Surrogate-model predictions

* rhombohedral KNdTe2(10-14) on an orthorhombic Ca2Sn(100) substrate: ML-estimated r2SCAN+rVV10 work of separation 0.77 J/m²